# A fitted model's guesses for possibly hypothetical materials (not first-principles results)

| Crystal | Symmetry | System | Theory | Remark | Formation energy with Fermi level in mid gap [eV] |
|---|---|---|---|---|---|
| RbCeTe2 | R-3m, rhombohedral | In on the Ce site, in the growth that favours it most | ML-r2SCAN+rVV10 with HSE06 band edges | further charges may be stable | 0.81 |
| Rb3Ba2F7 | I4/mmm, tetragonal | Rb-on-Ba antisite defect, in the growth that favours it most | ML-r2SCAN with HSE06 band edges | further charges may be stable | -1.08 |